Approximate values from a learned model for possibly hypothetical materials (not calculations)

Q: What does ML-r2SCAN give for a Ni₂Si/InAlAs₂(110) Schottky contact?
A: The interface energy per unit area is 1.4 J/m².

Q: What does ML-r2SCAN with HSE06 band edges give for an oxygen vacancy defect (Vac_O) in SrBCaTaO₆ (space group Pc) (remark: further charges may be stable)?
A: The ε(0/-1) − E_v is 5.0 eV.

Q: What does ML-r2SCAN give for ordered NiGa₀.₇₅Al₀.₂₅ (space group R3)?
A: The modulus of rigidity (G) is 78 GPa.

Q: What does an ML model of a dielectric-dependent hybrid with spin–orbit coupling give for the LaScO₃/CaHfₓTi₁₋ₓO₃ (x = 0.5) heterojunction on SrTiO₃(001) (remark: this method failed a lab check)?
A: The VBO (LaScO₃ relative to CaHf₀.₅Ti₀.₅O₃) is 0.3 eV.

Q: What does ML-r2SCAN+rVV10 give for amorphous Ta72Si21Ga7 oxide (remark: a learned potential made the glass)?
A: The Young's modulus (Y) is 82 GPa.

Task: estimate the ML-HSE06 with spin–orbit coupling result for the AlₓGa₁₋ₓAs (x = 0.8125)/Zn₀.₂₅Cd₀.₃₁₂₅Mg₀.₄₃₇₅Se heterojunction on InP(001) (remark: this method failed a lab check).
Answer: CBO (Zn₀.₂₅Cd₀.₃₁₂₅Mg₀.₄₃₇₅Se relative to Al₀.₈₁₂₅Ga₀.₁₈₇₅As) -0.3 eV

Task: estimate the ML-r2SCAN+rVV10 with HSE06 band edges result for tetragonal InGaAs₂(100) [zincblende (110)] on tetragonal SnO₂(100).
Answer: VBO (InGaAs₂ relative to SnO₂) 3.1 eV

Q: What does ML-DD-RSH-CAM give for antisite strontium on the sulfur sublattice (Sr_S) in SrSO₄ (space group R3̄m) (remark: further charges may be stable)?
A: The ε(0/-1) − E_v is 4.3 eV.